Neural-network predictions for known or invented materials (not simulated directly)

| crystal | space group | system | functional | valence band maximum below the vacuum level [eV] |
|---|---|---|---|---|
| BaKPS₄ (100) surface | Pnma | from the bulk band edges | ML-r2SCAN+rVV10 | 4.87 |